Q: What does ML-r2SCAN+rVV10 give for monolayer Bi$_2$Se$_3$ on an Ir(100) electrode?
A: The rigid work of separation is 3.33 J m⁻².

Q: What does ML-r2SCAN+rVV10 give for Cmce Ga(111) on P42/mnm GeO2(110) (remark: this method failed a lab check)?
A: The ideal work of separation is 1.19 J m⁻².

Q: What does ML-DD-r2SCANH give for HeAs$_2$O$_3$ in Fd$\bar{3}$m, cubic?
A: The estimated energy band gap is 6.98 eV.

Task: estimate the ML-r2SCAN meta-GGA result for Mg3P2 in Ia-3.
Answer: direction-averaged coefficient of linear thermal expansion (CLTE) at 300 K 9.2 ppm/°C

Q: What does ML-r2SCAN meta-GGA give for SmY$_2$TeN$_2$ in Fmmm, orthorhombic?
A: The K$_0$ is 106 GPa.

Q: What does ML-r2SCAN meta-GGA give for an amorphous SiO$_2$–HfO$_2$ dielectric stack incorporating a layer of Ti–Al–O with cation fractions of 75% Ti and 25% Al (remark: a learned potential made the glass; this method failed a lab check; the HfO2 is largely crystalline)?
A: The gate threshold voltage shift is 0.006 V.

Q: What does ML-r2SCAN meta-GGA give for an Y$_8$NiGa$_2$(201) slab in C2/m, monoclinic?
A: The E$_{vac}$ − E$_F$ is 3.03 eV.

Q: What does ML-HSE06 hybrid DFT give for rhombohedral Li2MoO6Ti in R-3, rhombohedral?
A: The estimated energy band gap is 3.41 eV.